Surrogate-model predictions for possibly hypothetical materials.

## ZrNi3C4 [P63/m]
ML-r²SCAN results
average interband ε₂ between 800 and 2500 nm: 24.7

## CaLa6Y5 [C2/m]
ML-r²SCAN results
average interband ε₂ between 800 and 2500 nm: 43.5